Estimates, from a fitted model

# ML-estimated elastic constant C33 [GPa]; ML-estimated formation energy [eV per atom]; ML-estimated Debye temperature [K]
BaP is 68, -1.2, 223
ReP2 is 427, -0.47, 530
Os2SrGe2 is 162, -0.30, 259
Cu2BaSi2 is 117, -0.34, 345
Hf0.92Se0.98Te0.02 (No. 187) is 256, -1.3, 332
CoRbBr3 is 35.3, -1.3, 141
InCo2SbAs2S11 is 45.8, -0.31, 244
Ir2Sr5O9 is 238, -2.4, 364